Output of a DFT surrogate for materials that may not exist:

With ML-r2SCAN+U and HSE06, we obtain for Mn6CrO7 [P-4m2] a low-frequency dielectric constant of 9.9.